I4/mmm TiH2(112) on Pmn21 Cu3AsS4(010)
functional: ML-r2SCAN+rVV10 with HSE06 band edges
remark: this method failed a lab check
Schottky barrier Φn: 0.49 eV

R32 Ni3S2(01-12) on P42/nmc ZrO2(100), fit 2
functional: ML-r2SCAN+rVV10 with HSE06 band edges
remark: this method failed a lab check
Schottky barrier Φn: 2.21 eV

pyrochlore-type La2Zr2O7(110) with an orthorhombic V6Si5(110) overlayer
functional: ML-r2SCAN+rVV10 with HSE06 band edges
remark: this method failed a lab check
Schottky barrier Φn: 1.72 eV

sillenite-type Bi12SiO20(110) with an α-Ti3SiC2(0001) overlayer
functional: ML-r2SCAN+rVV10 with HSE06 band edges
remark: this method failed a lab check
Schottky barrier Φn: 1.22 eV

Fd-3m PrPt2(110) on Fm-3m SrO(100)
functional: ML-r2SCAN+rVV10 with HSE06 band edges
remark: this method failed a lab check; 4f levels left out
Schottky barrier Φn: 1.29 eV

hexagonal LiO(0001) with a full-Heusler Co2FeAl(110) overlayer
functional: ML-r2SCAN+rVV10 with HSE06 band edges
remark: this method failed a lab check
Schottky barrier Φn: 3.61 eV

rhombohedral Te4O9(0001) with a cementite-type Cr3C(010) overlayer
functional: ML-r2SCAN+rVV10 with HSE06 band edges
remark: this method failed a lab check
Schottky barrier Φn: 0.50 eV

double perovskite Ca3WO6(001) with a face-centered cubic Al(111) overlayer, coincidence cell 2
functional: ML-r2SCAN+rVV10 with HSE06 band edges
remark: this method failed a lab check
Schottky barrier Φn: 0.46 eV